Estimated by a model fitted to DFT

- A-type lanthana, copper–zinc defect pair (Cu$_{\mathrm{i}}$–Zn$_{\mathrm{La}}$): surrogate HSE06 hybrid DFT (remark: shallow levels aren't counted) E(3+/2+) - E$_{VBM}$ 0.38 eV
- m-zirconium dioxide, niobium–beryllium defect pair (Nb$_{\mathrm{Zr}}$–Be$_{\mathrm{Zr}}$): surrogate HSE06 hybrid DFT (remark: shallow levels aren't counted) E(2+/+) - E$_{VBM}$ 0.61 eV
- β-gallium(III) oxide, vacancy–lithium defect pair (v$_{\mathrm{Ga}}$–Li$_{\mathrm{Ga}}$): surrogate HSE06 hybrid DFT (remark: shallow levels aren't counted) acceptor ionization energy (0/-) 1.77 eV
- diamond cubic Si [Fd-3m], interstitial Cl next to interstitial vanadium (V, which isn't a vacancy): surrogate HSE06 hybrid DFT (remark: shallow levels aren't counted) E(2+/+) - E$_{VBM}$ 0.43 eV
- wurtzite aluminum nitride, chromium–scandium defect pair (Cr$_{\mathrm{i}}$–Sc$_{\mathrm{Al}}$): estimated HSE06 hybrid DFT (remark: shallow levels aren't counted) acceptor ionization energy (0/-) 5.22 eV
- 3C-silicon carbide, ruthenium–gallium defect pair (Ru$_{\mathrm{Si}}$–Ga$_{\mathrm{Si}}$): ML-predicted HSE06 hybrid DFT (remark: shallow levels aren't counted) E(+/0) - E$_{VBM}$ 1.36 eV
- rutile (titania), selenium–indium defect pair (Se$_{\mathrm{O}}$–In$_{\mathrm{Ti}}$): surrogate HSE06 hybrid DFT (remark: shallow levels aren't counted) E(3+/+) - E$_{VBM}$ 0.88 eV
- theta-aluminum oxide, chlorine–fluorine defect pair (Cl$_{\mathrm{i}}$–F$_{\mathrm{O}}$): ML-estimated HSE06 hybrid DFT (remark: shallow levels aren't counted) E(0/2-) - E$_{VBM}$ 6.48 eV
- rhombohedral LAO [R-3c], hafnium–gallium defect pair (Hf$_{\mathrm{Al}}$–Ga$_{\mathrm{O}}$): ML-estimated HSE06 hybrid DFT (remark: shallow levels aren't counted) E(+/0) - E$_{VBM}$ 3 eV
- zinc-blende gallium(III) phosphide [F-43m], tungsten–sulfur defect pair (W$_{\mathrm{Ga}}$–S$_{\mathrm{P}}$): estimated HSE06 hybrid DFT (remark: shallow levels aren't counted) E(+/0) - E$_{VBM}$ 1.36 eV
- zircon (ZrSiO$_{4}$), nitrogen–calcium defect pair (N$_{\mathrm{O}}$–Ca$_{\mathrm{Si}}$): ML-predicted HSE06 hybrid DFT (remark: shallow levels aren't counted) E(5+/4+) - E$_{VBM}$ 0.36 eV
- carbon [Fd-3m], nitrogen–gallium defect pair (N$_{\mathrm{C}}$–Ga$_{\mathrm{C}}$): ML-estimated HSE06 hybrid DFT (remark: shallow levels aren't counted) E(-/2-) - E$_{VBM}$ 5.23 eV
- ceria (CeO2) [Fm-3m], Ta on Ce's site next to W on Ce's site: surrogate HSE06 hybrid DFT (remark: shallow levels aren't counted) E(2+/+) - E$_{VBM}$ 2.98 eV
- polar orthorhombic hafnia [Pca2$_{1}$], chromium–lithium defect pair (Cr$_{\mathrm{i}}$–Li$_{\mathrm{Hf}}$): ML-estimated HSE06 hybrid DFT (remark: shallow levels aren't counted) E(3-/4-) - E$_{VBM}$ 5.69 eV
- wurtzite ZnO [P63mc], Ta on Zn's site next to interstitial C: surrogate HSE06 hybrid DFT (remark: shallow levels aren't counted) E(2+/+) - E$_{VBM}$ 2.01 eV
- zinc-blende ZnSe, tungsten–tantalum defect pair (W$_{\mathrm{Zn}}$–Ta$_{\mathrm{Zn}}$): surrogate HSE06 hybrid DFT (remark: shallow levels aren't counted) E(3+/2+) - E$_{VBM}$ 0.73 eV